Surrogate-model predictions for real and hypothetical materials (not simulated directly)

According to ML-r2SCAN+U, Ni3TiO5 [P-1] has a mean electron mass of 4.7 m_e.

According to ML-r²SCAN, Na4SrSeO6 [C2] has a mean electron mass of 0.51 m_e.

According to ML-r²SCAN, TiZn2SnTe2O12 [P1] has a mean electron mass of 0.46 m_e.

At the ML-r2SCAN+rVV10 level, nickel gallium sulfide [P-3m1] shows a mean electron mass of 1.19 m_e.

At the ML-r²SCAN level, HfTi2O6 [Cm] shows a mean electron mass of 3.9 m_e.

At the ML-r²SCAN level, LiY2CuSe4 [C2/c] shows a mean electron mass of 0.55 m_e.

At the ML-r2SCAN+rVV10 level, Rb5NaSr2Mg4As6 [P1] shows a mean electron mass of 0.192 m_e.

At the ML-r²SCAN level, Na2Pu3O8(TeO3)2 [P-1] shows a mean electron mass of 9.3 m_e.

According to ML-r²SCAN, potassium cyanate [R3m] has a mean electron mass of 0.63 m_e.

According to ML-r2SCAN+U, GeVO4 [I-4] has a mean electron mass of 5.3 m_e.

According to ML-r2SCAN+rVV10, GaNbSi22O48 [P1] has a mean electron mass of 35 m_e.

At the ML-r²SCAN level, MgBeTe2 [I-42d] shows a mean electron mass of 0.39 m_e.

At the ML-r2SCAN+rVV10 level, Rb6NbPd5I6OF13 [I-4m2] shows a mean electron mass of 1.17 m_e.

At the ML-r2SCAN+rVV10 level, B30H30HgN4 [P-1] shows a mean electron mass of 4.7 m_e.

At the ML-r2SCAN+U level, La2SiPtO6 [C2/m] shows a mean electron mass of 1.05 m_e.

According to ML-r²SCAN, AlGeInO5 [C2/c] has a mean electron mass of 0.33 m_e.

According to ML-r²SCAN, Li6Cu3SbS16 [P2_1/m] has a mean electron mass of 1.03 m_e.

At the ML-r2SCAN+U level, CaNiO3 [P2_1/m] shows a mean electron mass of 2.02 m_e.

According to ML-r2SCAN+rVV10, RaSrTi2Bi2O9 [I4mm] has a mean electron mass of 0.55 m_e.

At the ML-r2SCAN+rVV10 level, KSb2Br7 [P-1] shows a mean electron mass of 1.29 m_e.

According to ML-r²SCAN, Sb6O7(SeO4)2 [Ccc2] has a mean electron mass of 1.55 m_e.

At the ML-r2SCAN+rVV10 level, Ag2US2F4 [P222_1] shows a mean electron mass of 30 m_e.

At the ML-r2SCAN, without spin-orbit coupling, over all directions level, lanthanum(III) telluride [Immm] shows a mean electron mass of 0.45 m_e.

According to ML-r2SCAN+rVV10, K3Al3RuBr16 [Cmc2_1] has a mean electron mass of 16.4 m_e.